Within ML-r2SCAN+rVV10, LaBi (100) grown on ZnTe (100) (remark: this method failed a lab check) is found to have a work of separation of 0.8 J/m².
Within ML-r2SCAN+rVV10, Zn (0001) grown on K$_{3}$OI (100) (remark: this method failed a lab check) is found to have a work of separation of 1.0 J/m².
tetragonal PbTiO$_{3}$ (100) grown on BeO (11$\bar{2}$0) was studied in ML-r2SCAN+rVV10 (remark: this method failed a lab check), where its work of separation equals 1.5 J/m².
Within ML-r2SCAN+rVV10, R-3 CaSnO3(10-14) on Pnma LaFeO3(100) (remark: this method failed a lab check) is found to have a work of separation of 2.0 J/m².
Ca (111) grown on CrB$_{4}$ (001) was studied in ML-r2SCAN+rVV10 (remark: this method failed a lab check), where its work of separation equals 2.7 J/m².
Within ML-r2SCAN+rVV10, Au (111) grown on SrF$_{2}$ (111) (remark: this method failed a lab check) is found to have a work of separation of 0.5 J/m².
Within ML-r2SCAN+rVV10, P63/mmc Ti2GaN(10-10) on R-3m BaSiF6(11-20) (remark: this method failed a lab check) is found to have a work of separation of 0.3 J/m².
Within ML-r2SCAN+rVV10, OsSb$_{2}$ (110) grown on MgCl$_{2}$ (0001) (remark: this method failed a lab check) is found to have a work of separation of 0.2 J/m².
VB$_{2}$ (10$\bar{1}$1) grown on Ge (110), lattice match 2 was studied in ML-r2SCAN+rVV10 (remark: this method failed a lab check), where its work of separation equals 1.9 J/m².
Within ML-r2SCAN+rVV10, SrBiO$_{3}$ (011) grown on hexagonal CdSe (10$\bar{1}$0), lattice match 2 (remark: this method failed a lab check) is found to have a work of separation of 0.8 J/m².
RuSe$_{2}$ (100) grown on CuInS$_{2}$ (110) was studied in ML-r2SCAN+rVV10 (remark: this method failed a lab check), where its work of separation equals 1.0 J/m².
Within ML-r2SCAN+rVV10, Nb$_{3}$Se$_{4}$ (10$\bar{1}$0) grown on Sb (0001) (remark: this method failed a lab check) is found to have a work of separation of 0.8 J/m².